Surrogate-model predictions

Sn(101) on a CaCO3(0001) substrate was studied in ML-r2SCAN+rVV10 (remark: this method failed a lab check: work of separation), where its separation work equals 0.36 J/m2. Ti(0001) on a TaSi2(10-11) substrate was studied in ML-r2SCAN+rVV10, where its separation work equals 4.57 J/m2. Within ML-r2SCAN+rVV10, HfW2(111) on an IrGe4(0001) substrate is found to have a separation work of 4.56 J/m2. Ni3C(11-23) on a NiSb2(110) substrate was studied in ML-r2SCAN+rVV10, where its separation work equals 2.93 J/m2. Au(111) on a PdGa(100) substrate was studied in ML-r2SCAN+rVV10, where its separation work equals 2.16 J/m2. YB12(111) on a FePt(001) substrate was studied in ML-r2SCAN+rVV10, where its separation work equals 6.16 J/m2. SrMg(110) on a MgF2(100) substrate was studied in ML-r2SCAN+rVV10 (remark: this method failed a lab check: work of separation), where its separation work equals 0.56 J/m2. Within ML-r2SCAN+rVV10, I4/mcm Co2B(110) on Fm-3m SrSe(100) (remark: this method failed a lab check: work of separation) is found to have a separation work of 1.34 J/m2. Ir(110) on a Ta3B2(110) substrate was studied in ML-r2SCAN+rVV10, where its separation work equals 6.01 J/m2. Within ML-r2SCAN+rVV10, TaO2(110) on a CaH2(001) substrate (remark: this method failed a lab check: work of separation) is found to have a separation work of 1.09 J/m2. Within ML-r2SCAN+rVV10, Ag(110) on a TaGe2(0001) substrate is found to have a separation work of 2 J/m2. Pm-3m AuZn(110) on I-42d CdSnAs2(101) was studied in ML-r2SCAN+rVV10 (remark: this method failed a lab check: work of separation), where its separation work equals 1.18 J/m2. Within ML-r2SCAN+rVV10, Pnma BaI2(001) on Fm-3m NaI(100) is found to have a separation work of 0.25 J/m2. CaF2(111) on a PbTe(100) substrate was studied in ML-r2SCAN+rVV10, where its separation work equals 0.28 J/m2. Within ML-r2SCAN+rVV10, Pnnm CuSe2(010) on C2/c Ta2O5(100) (remark: this method failed a lab check: work of separation) is found to have a separation work of 0.46 J/m2. Within ML-r2SCAN+rVV10, VP(10-10) on a Cr3C(010) substrate is found to have a separation work of 4.64 J/m2. BaPd(010) on a Ni3P(110) substrate was studied in ML-r2SCAN+rVV10, where its separation work equals 1.59 J/m2. Within ML-r2SCAN+rVV10, Pm-3n Mo3Ge(100) on Im-3m Nb(100) is found to have a separation work of 4.61 J/m2. P63/mmc Be(0001) on Pnma YCuS2(001) was studied in ML-r2SCAN+rVV10 (remark: this method failed a lab check: work of separation), where its separation work equals 0.64 J/m2. Ru(10-11) on a Ca3Ti2O7(110) substrate was studied in ML-r2SCAN+rVV10 (remark: this method failed a lab check: work of separation), where its separation work equals 1.39 J/m2. Within ML-r2SCAN+rVV10, Pc Ag2ZnSiO4(010) on P42/mmc PtS(101) is found to have a separation work of 1.31 J/m2. R-3m PdCoO2(0001) on P63/mmc Hf(10-11) was studied in ML-r2SCAN+rVV10, where its separation work equals 6.03 J/m2. Within ML-r2SCAN+rVV10, Fm-3m NiSi2(111) on I-42d SiO2(101) (remark: this method failed a lab check: work of separation) is found to have a separation work of 1.83 J/m2. Within ML-r2SCAN+rVV10, NaCl(100) on a PtF4(100) substrate is found to have a separation work of 0.92 J/m2.